Rough figures, taken from calculations and perturbed at random.

Approximate hybrid DFT (HSE06) pair binding energy (N_Ge⁰ + v_Ge²⁻ -> (N_Ge–v_Ge)²⁻, positive means attraction) for the N_Ge–v_Ge complex in diamond-cubic Ge (Fd3̄m): about 1.88 eV.
At the approximate hybrid DFT (HSE06) level, the pair binding energy (n-type limit, EF = Ec, positive means attraction) for the Ta_W–Hᵢ complex in 2H-WS₂ is -0.08 eV.
When the Mg_Al–v_O complex in theta-Al₂O₃ (C2/m) is treated with approximate hybrid DFT (HSE06), the pair binding energy (p-type limit, EF = Ev, positive means attraction) is 0.41 eV.
When the Al_Ga–Zn_Ga complex in monoclinic Ga₂O₃ is treated with approximate hybrid DFT (HSE06), the pair binding energy (Al_Ga⁰ + Zn_Ga¹⁺ -> (Al_Ga–Zn_Ga)¹⁺, positive means attraction) is about 0.20 eV.
The pair binding energy (n-type limit, EF = Ec, positive means attraction) that approximate hybrid DFT (HSE06) assigns to Ta on W's site next to a vacancy of W in 2H-WSe2 (P63/mmc) (remark: Ta_W–v_W(-3) may not be converged) is about -0.54 eV.
Turning to the Cl_O–N_O complex in sapphire (Al₂O₃), the approximate DFT (r2SCAN) pair binding energy (Cl_O¹⁺ + N_O¹⁺ -> (Cl_O–N_O)²⁺, positive means attraction) amounts to about -0.3 eV.
For the C_Si–v_Si complex in 4H-SiC (P6₃mc) (remark: C_Si–v_Si can rearrange into a lower defect; v_Si can rearrange into a lower defect), approximate hybrid DFT (HSE06) gives the pair binding energy (C_Si⁰ + v_Si⁰ -> (C_Si–v_Si)⁰, positive means attraction) as 0.37 eV.
Evaluating the pair binding energy (Mg_Al¹⁻ + v_La³⁻ -> (Mg_Al–v_La)⁴⁻, positive means attraction) for the Mg_Al–v_La complex in rhombohedral LaAlO₃ (R3̄c) with approximate hybrid DFT (HSE06) gives about -0.66 eV.
For As on Ga's site next to Zn on Ga's site in zinc-blende GaAs (F-43m), approximate DFT (r2SCAN) gives the pair binding energy (As_Ga⁰ + Zn_Ga¹⁻ -> (As_Ga–Zn_Ga)¹⁻, positive means attraction) as -0.20 eV.
What does approximate hybrid DFT (HSE06) give for the pair binding energy (p-type limit, EF = Ev, positive means attraction) of the S_P–v_P complex in zinc-blende GaP (remark: S_P–v_P can rearrange into a lower defect; v_P can rearrange into a lower defect)? about -0.8 eV.
When the v_Cd–v_Te complex in cubic CdTe is treated with approximate hybrid DFT (HSE06), the pair binding energy (v_Cd²⁻ + v_Te²⁺ -> (v_Cd–v_Te)⁰, positive means attraction) is about 1.5 eV.
Entry for Ca on La's site next to a vacancy of O in rhombohedral LaAlO3 (R-3c): approximate hybrid DFT (HSE06) pair binding energy (Ca_La⁰ + v_O²⁺ -> (Ca_La–v_O)²⁺, positive means attraction) = 0.16 eV.
For a system consisting of the C_O–C_O complex in alpha-Al₂O₃ (R3̄c) (remark: a level of C_O–C_O may be missing), the approximate DFT (r2SCAN) pair binding energy (C_O⁰ + C_O²⁺ -> (C_O–C_O)²⁺, positive means attraction) is about 5.7 eV.
Next is the B_Ge–v_Si complex in zinc-blende SiGe (ordered alloy structure), where approximate hybrid DFT (HSE06) puts the pair binding energy (n-type limit, EF = Ec, positive means attraction) at about -0.6 eV.
The predicted pair binding energy (Al_Zn¹⁺ + v_Zn¹⁻ -> (Al_Zn–v_Zn)⁰, positive means attraction) for the Al_Zn–v_Zn complex in wurtzite ZnO (P6₃mc), using approximate DFT (r2SCAN), is 0.78 eV.
The approximate DFT (r2SCAN) value of the pair binding energy (Lu_Hf¹⁻ + Ta_Hf¹⁺ -> (Lu_Hf–Ta_Hf)⁰, positive means attraction) for the Lu_Hf–Ta_Hf complex in monoclinic HfO₂ (P2₁/c) is about 0.1 eV.
For the O_N–O_N complex in w-AlN, the pair binding energy (n-type limit, EF = Ec, positive means attraction) expected from approximate hybrid DFT (HSE06) is 0.49 eV.
